# Neural-network predictions for materials that may not exist (not calculations)

Formula & Space group & Functional & Birefringence at 589 nm \\
\hline
Te11H19N4O4As & P-1, No. 2 & ML-r2SCAN+rVV10 shifted to the HSE06 gap & 0.8 \\
La2CrZnO7 & Imma, No. 74 & ML-r2SCAN+U shifted to the HSE06 gap & 0.4 \\
Ba2Tm2Si2B4O15 & C2221, No. 20 & ML-r2SCAN shifted to the HSE06 gap & 0.021 \\
RaCdCuO3 & C2/m, No. 12 & ML-r2SCAN shifted to the HSE06 gap & 0.6 \\
RbNaSnF6 & Pbcn & ML-r2SCAN shifted to the HSE06 gap & 0.005 \\
NiFeH2F8 & Cm, No. 8 & ML-r2SCAN+U shifted to the HSE06 gap & 0.18 \\
TlNiAlF6 & P312 & ML-r2SCAN+U shifted to the HSE06 gap & 0.006 \\
CsPb(FeO3)F & P-1, No. 2 & ML-r2SCAN shifted to the HSE06 gap & 0.5 \\
Tl2Mo4O13 & R3, No. 146 & ML-r2SCAN+U shifted to the HSE06 gap & 0.07 \\
Na3Pr2YO6 & C2/c, No. 15 & ML-r2SCAN+rVV10 shifted to the HSE06 gap & 0.09 \\
Mg2In2S5 & P-3m1, No. 164 & ML-r2SCAN+rVV10 shifted to the HSE06 gap & 0.11 \\
ZnBi2O6 & P-31m, No. 162 & ML-r2SCAN+U+rVV10 shifted to the HSE06 gap & 0.23 \\
Mg2ScCr3Se8 & R-3m, No. 166 & ML-r2SCAN shifted to the HSE06 gap & 0.11 \\
BaMg2IO6(O2) & P2/m, No. 10 & ML-r2SCAN shifted to the HSE06 gap & 0.4 \\
Tl2MnCl4F2 & C2/m & ML-r2SCAN+U shifted to the HSE06 gap & 0.4 \\
C2H5O6N & P21/c, No. 14 & ML-r2SCAN+rVV10 shifted to the HSE06 gap & 0.19 \\
Sc6PuO12 & R-3, No. 148 & ML-r2SCAN+U shifted to the HSE06 gap & 0.07 \\
Rb3NaCe2S6 & C2/m, No. 12 & ML-r2SCAN+rVV10 shifted to the HSE06 gap & 0.3 \\
K3CuP2S7 & P21/c, No. 14 & ML-r2SCAN+rVV10 shifted to the HSE06 gap & 0.15 \\
RbCr3O8 & C2/m & ML-r2SCAN+U shifted to the HSE06 gap & 0.10 \\
RbSrSCl & R3m, No. 160 & ML-r2SCAN+rVV10 shifted to the HSE06 gap & 0.019 \\
Ag2GeTe2 & P21/c & ML-r2SCAN+rVV10 shifted to the HSE06 gap & 0.9 \\
Na2Si3O7 & P-421m, No. 113 & ML-r2SCAN shifted to the HSE06 gap & 0.007 \\
K2FeAuF8 & Cc, No. 9 & ML-r2SCAN shifted to the HSE06 gap & 0.16 \\
C13H13ClV2O2 & P21, No. 4 & ML-r2SCAN+rVV10 shifted to the HSE06 gap & 0.16 \\
Cs2RbGaS3 & C2/m, No. 12 & ML-r2SCAN shifted to the HSE06 gap & 0.08 \\
TmAgS2 & P1, No. 1 & ML-r2SCAN shifted to the HSE06 gap & 0.11 \\
CaSn3S4 & R-3m, No. 166 & ML-r2SCAN shifted to the HSE06 gap & 0.3 \\
MgSb2O6 & Fddd, No. 70 & ML-r2SCAN shifted to the HSE06 gap & 0.04 \\
BaS2O7 & P-1 & ML-r2SCAN shifted to the HSE06 gap & 0.018 \\
MgSc2HfTe6 & C2/m, No. 12 & ML-r2SCAN+rVV10 shifted to the HSE06 gap & 0.7 \\
RbAg2F7 & C2/c, No. 15 & ML-r2SCAN shifted to the HSE06 gap & 0.4 \\